At the ML-r2SCAN level, orthorhombic HfMg14TaTi3Nb5 (Amm2, No. 38) shows a root-mean-square Fermi velocity of 2.66 ×10⁵ m/s.
According to ML-r2SCAN, tetragonal LiLa2Rh4As3 (P-4m2, No. 115) has a root-mean-square Fermi velocity of 3.80 ×10⁵ m/s.
At the ML-r2SCAN level, tetragonal HfRuIrGe (I-4m2, No. 119) shows a root-mean-square Fermi velocity of 8.1 ×10⁵ m/s.
According to ML-r2SCAN, ZrNbSc5 (P4/mmm) has a root-mean-square Fermi velocity of 2.38 ×10⁵ m/s.
According to ML-r2SCAN, orthorhombic In3Au5Ti6 (Immm, No. 71) has a root-mean-square Fermi velocity of 2.51 ×10⁵ m/s.
According to ML-r2SCAN, Pt2Pd2GeV (P-6m2) has a root-mean-square Fermi velocity of 3.19 ×10⁵ m/s.
According to ML-r2SCAN, monoclinic KGaSn7 (Cm, No. 8) has a root-mean-square Fermi velocity of 5.60 ×10⁵ m/s.
At the ML-r2SCAN level, monoclinic Sr7LaAl2In3Pt2 (Pm, No. 6) shows a root-mean-square Fermi velocity of 2.87 ×10⁵ m/s.